Machine-learning estimates for real and hypothetical materials (not simulated directly):

ML-r2SCAN meta-GGA run on ordered HfGa1.5Al0.5 (No. 65) finished: estimated band gap = 0.00 eV
ML-r2SCAN meta-GGA run on Ag2 Al1 F6 K1 (No. 33) finished: hole effective mass m_p* = 17.0 m0
ML-r2SCAN+rVV10 run on Bi2 Mn1 S6 Sn1 (No. 31) finished: bulk modulus B_0 = 42.4 GPa
ML-r2SCAN meta-GGA run on In13 S20 (301) surface (No. 197) finished: specific surface energy = 0.29 J/m2
ML-HSE06 hybrid DFT run on Cu2 Hg1 S4 Sn1 (No. 121), H_i (remark: further charges may be stable) finished: (+1/0) defect level above the top of the valence band = 0.68 eV
ML-r2SCAN with HSE06 band edges run on HfMo2 on ZnTe(001) (remark: this method failed a lab check) finished: Schottky barrier Φ_n = 1.24 eV
ML-r2SCAN+rVV10 with HSE06 band edges run on YOF (0001) (rhombohedral oxyfluoride structure)/Ta (110) interface finished: Schottky barrier Φ_n = 2.40 eV
ML-r2SCAN meta-GGA run on Cd1 S4 Te1 (No. 14) finished: bulk modulus B_0 = 26.7 GPa
ML-r2SCAN with HSE06 band edges run on NbRh on GaP(110) (remark: this method failed a lab check) finished: Schottky barrier Φ_n = 1.18 eV
ML-r2SCAN+rVV10 run on Na2 S1 Sn1 Te2 (No. 2) finished: estimated band gap = 1.50 eV
ML-r2SCAN meta-GGA run on Ag1 In1 La1 Mg1 (No. 216) finished: estimated band gap = 0.00 eV
ML-HSE06 with spin–orbit coupling run on InAs–Al0.5625In0.4375Sb heterointerface, (001) orientation, at the in-plane lattice constant of GaAs0.3125Sb0.6875 (remark: this method failed a lab check) finished: electron barrier from the first layer into the second layer = 1.15 eV
ML-r2SCAN+rVV10 with HSE06 band edges run on trigonal BeF2 (10-10) grown on hexagonal WSe2 (0001) finished: hole barrier from the film into the substrate = -6.84 eV
ML-r2SCAN with HSE06's shift run on Al0.86Si0.09La0.05O1.55 glass (remark: a learned potential made the glass; this method failed a lab check) finished: estimated Tauc optical gap = 6.30 eV
ML-r2SCAN meta-GGA run on In2 O5 Sr2 (No. 57) finished: hole effective mass m_p* = 1.29 m0
ML-r2SCAN+rVV10 run on Cu1 K1 Pu1 S3 (150) surface (No. 63), from the bulk band edges finished: ionization energy = 4.87 eV